ML-r2SCAN+rVV10 predicts that I-42m Cu2ZnSiTe4(001) on F-43m ZnTe(100) (remark: this method failed a lab check) has an ideal work of separation of 0.97 J/m2.

ML-r2SCAN+rVV10 predicts that a film of tantalum disulfide (0001) on BaB2Se6(001) (remark: this method failed a lab check) has an ideal work of separation of 0.26 J/m2.

ML-r2SCAN+rVV10 predicts that a film of Ba2ZnAs2(010) on AgCu2PS4(010) (remark: this method failed a lab check) has an ideal work of separation of 0.67 J/m2.

ML-r2SCAN+rVV10 gives I41/amd SrCu2O2(100) on Pm-3m BaZrO3(100) (remark: this method failed a lab check) an ideal work of separation of 2.19 J/m2.

ML-r2SCAN+rVV10 gives a film of MgAg(110) on molybdenum phosphide (10-11) (remark: this method failed a lab check) an ideal work of separation of 2.40 J/m2.

ML-r2SCAN+rVV10 gives I4/mcm Mo5Ge3(101) on Fm-3m Ag(111) (remark: this method failed a lab check) an ideal work of separation of 2.47 J/m2.

ML-r2SCAN+rVV10 predicts that a film of SrPd5(0001) on tantalum monoboride (010), fit 4 (remark: this method failed a lab check) has an ideal work of separation of 5.41 J/m2.

ML-r2SCAN+rVV10 gives Fm-3m Ar(100) on P-4m2 InGaAs2(100) [zincblende (110)] (remark: this method failed a lab check) an ideal work of separation of 0.12 J/m2.

ML-r2SCAN+rVV10 predicts that Fm-3m Mg2Sn(111) on P63/mmc CuS(0001) (remark: this method failed a lab check) has an ideal work of separation of 1.37 J/m2.

ML-r2SCAN+rVV10 gives a film of HgIn(01-12) on copper indium sulfide (103) (remark: this method failed a lab check) an ideal work of separation of 0.94 J/m2.

ML-r2SCAN+rVV10 predicts that a film of indium fluoride (10-14) on BaMg2Sb2(0001) (remark: this method failed a lab check) has an ideal work of separation of 1.64 J/m2.

ML-r2SCAN+rVV10 predicts that Im-3m Ta(110) on P6/mmm TaB2(10-11) (remark: this method failed a lab check) has an ideal work of separation of 4.64 J/m2.

ML-r2SCAN+rVV10 gives a film of AlInAs2(001) [zincblende (100)] on Hg2GeSe4(001) (remark: this method failed a lab check) an ideal work of separation of 0.85 J/m2.

ML-r2SCAN+rVV10 gives a film of niobium arsenide (103) on calcium fluoride (110) (remark: this method failed a lab check) an ideal work of separation of 0.45 J/m2.

ML-r2SCAN+rVV10 gives a film of platinum(111) on disilicon dinitride oxide (010) (remark: this method failed a lab check) an ideal work of separation of 2.36 J/m2.

ML-r2SCAN+rVV10 gives C2/c Y2SiO5(10-1) on P-3m1 ZrSe2(0001) (remark: this method failed a lab check) an ideal work of separation of 0.32 J/m2.